Estimates, from a fitted model

Columns: ML-estimated formation enthalpy [eV/atom]; ML-estimated bulk modulus B [gigapascals]; ML-estimated hardness [gigapascals]
Y6Eu4Se19 [I23, no. 197], -1.77 63 2.51
Nb0.8Ti0.2N, -1.33 300 20.4
Mo8O, -0.22 270 6.3
ReTi3Dy12Se12O14, -2.83 90 5.2
SiNi13, -0.12 200 2.59
Y6NdS8, -2.30 80 4.19
Mo6Si5, -0.42 230 12.8
Al2Sb, -0.06 58 2.23
NiTa3P3, -0.87 210 12.1
Fe0.6Rh0.4N, -0.08 210 7.9
Sc4CO4, -3.13 160 12.4
YbF2, -4.04 80 4.01
YOs, -0.22 140 2.93
NiNa2Te2, -0.67 27 1.22
Dy3GaSe6, -1.76 64 3.52
Mg0.1Ag0.9, -0.06 100 1.65